Output of a DFT surrogate for materials that may not exist:

Compound, Space group, Case, Functional, Remark, Result
GdFe4Sn4Sb2, I-42m, (112) surface, ML-DFT (r2SCAN), -, adsorption energy of H by r2SCAN -0.64 eV
Au2BaSi, "Amm2, No. 38", (0 1 0) facet, an ML model of the study of adsorption in HSE06 (starting from r2SCAN's structures), -, adsorption energy of S by HSE06 -1.68 eV
Fe9Ge3I3BrF20, P21/c, -, ML-DFT (r2SCAN), -, hole mass 15.9 m_e
IrRhSr2, "Cm, No. 8", -, ML-hybrid DFT (HSE06), -, estimated band gap 0.00 eV
Lu16Zr15AsO55N, Pm, -, ML-DFT (r2SCAN), -, formation energy -3.61 eV/atom
Ga4HgP4Te, "Cm, No. 8", (1 1 -4) facet, ML-r2SCAN+rVV10, -, surface energy 0.75 J/m2
elemental tin, "C2/m, No. 12", Cu at infinite dilution, ML-r2SCAN+rVV10, -, heat of solution from its element 0.89 eV
glassy Si0.62Mg0.38O1.5N0.08, -, -, ML-DFT (r2SCAN), a learned potential made the glass, formation energy -2.81 eV/atom
"TiAl(101)/SrMg2As2(10-11) Schottky contact, coincidence cell 3", -, -, ML-r2SCAN+rVV10 with HSE06 band edges, this method failed a lab check, electron barrier 0.53 eV
Mg3ZnSn2Pd3, C2/m, -, ML-DFT (r2SCAN), -, formation energy -0.50 eV/atom
NaCl2, "I4_1/a, No. 88", "(0 0 1) facet, from the bulk band edges", ML-hybrid DFT (HSE06), -, ionization potential 7.97 eV
P6/mmm HfB2(0001) on I-42m Cu2HgSiTe4(001), -, -, ML-r2SCAN+rVV10, this method failed a lab check, work of separation 2.75 J/m²
AlZn3NdBaSe7, "P6_3mc, No. 186", -, ML-DFT (r2SCAN), -, electron effective mass 0.34 m_e
"glassy Al2O3–In2O3–SiO2–GeO2 (38.1 mol% Al2O3, 20.6 mol% In2O3, 27 mol% SiO2, 14.3 mol% GeO2)", -, -, ML-r2SCAN+rVV10, a learned potential made the glass, density 4.17 g/cm³
"BaSnO3/Sr0.5Ca0.5Zr0.5Hf0.5O3 heterojunction, (001) orientation, at the in-plane lattice constant of PbHfO3", -, -, an ML model of a dielectric-dependent hybrid + SOC, this method failed a lab check, hole barrier from the first layer into the second -0.06 eV
MnO5Se, "C2/c, No. 15", -, ML-r2SCAN+U, -, formation energy -1.10 eV/atom
cubic hafnium vanadate, "Pa-3, No. 205", "neutral O monovacancy (v_O), O-rich", ML-r2SCAN+U, -, formation energy 4.86 eV
C2H8AsCl, "P2_1/m, No. 11", -, ML-r2SCAN+rVV10, -, bulk modulus 10.9 GPa
Ba2CsGeS4Cl, "P2_1/c, No. 14", -, ML-r2SCAN+rVV10, -, formation energy -1.89 eV/atom
Hf3Ge5S6O2, "P2/m, No. 10", "Hf_O + O_Hf antisite pair, charge: 0", ML-r2SCAN+rVV10, -, energy to exchange two nearby atoms 7.14 eV
monolayer SnO supported on Hf(10-10), -, -, ML-r2SCAN+rVV10 with HSE06 band edges, this method failed a lab check, electron barrier 1.90 eV
Hf4SiGa, "P4/mcc, No. 124", -, ML-DFT (r2SCAN), -, bulk modulus 136 GPa
CoIn3/AlN(10-10) stack, -, -, ML-r2SCAN with HSE06 band edges, this method failed a lab check, electron barrier 2.74 eV
PtPd2NiCo2Sc4, "Imm2, No. 44", -, ML-DFT (r2SCAN), -, plasma frequency 3.15 eV
Ca in Ir at 650 K, -, -, ML-DFT (r2SCAN), -, free energy of segregation to grain boundaries -1.49 eV
Ga4RaBaO8, "P6/mmm, No. 191", -, ML-DFT (r2SCAN), -, electronic permittivity by r2SCAN 3.38
La2Zn3Fe2Ge10, Cmcm, -, ML-DFT (r2SCAN), -, estimated band gap 0.00 eV
Ga2Ti2O7, C2/m, interstitial H, ML-hybrid DFT (HSE06), further charges may be stable, transition level above valence band (0/-1) 4.55 eV
P4/nmm TaMoN(001) on P-421m BaSe3(100), -, -, ML-r2SCAN+rVV10 with HSE06 band edges, this method failed a lab check, electron barrier 0.73 eV
Hf2SrO5, "P2_1, No. 4", -, ML-hybrid DFT (HSE06), -, electronic permittivity 3.74
MoSnGaO6, "P222_1, No. 17", -, ML-r2SCAN+U, -, formation energy -1.99 eV/atom
P63/mcm Zr5Al3C(10-10) on Fm-3m MgO(100), -, -, ML-r2SCAN+rVV10 with HSE06 band edges, this method failed a lab check, electron barrier 2.71 eV